Estimates, from a fitted model

For each compound: ML-estimated formation energy [eV/atom]; ML-estimated Debye characteristic temperature [K]; ML-estimated volume per atom [Å³ per atom]
R-3c Au2S3: 0.01 160 21.8
Y2Te3: -1.6 207 33.5
ErIO: -3.0 201 23.4
Na2ZnTe2: -0.9 175 29.2
Co<sub>3</sub>Ge<sub>7</sub>: -0.14 404 14.63
Zr<sub>2</sub>Er<sub>3</sub>Cl<sub>12</sub>: -2.3 196 27.5
Ir<sub>0.28</sub>Cr<sub>0.72</sub>O<sub>2</sub>: -1.7 586 9.88
cubic Zn<sub>2</sub>Si (Fm-3m): -0.05 404 17.27